Estimated by a model fitted to DFT

| formula | method | remark | W_sep [J m⁻²] |
|---|---|---|---|
| Ag(001) deposited on NaCl(110) | ML-estimated r²SCAN+rVV10 | this method failed a lab check: a work of adhesion's change between two substrates | 0.5 |
| Ge(100)/AuBr(001) | ML-estimated r²SCAN+rVV10 | - | 0.32 |
| Pbam Ru5Si3(010) on P-6m2 MoP(10-11) | ML-estimated r²SCAN+rVV10 | - | 3.6 |
| SiTe2(01-11)/BaMg2Bi2(10-11) | ML-estimated r²SCAN+rVV10 | this method failed a lab check: work of separation | 0.32 |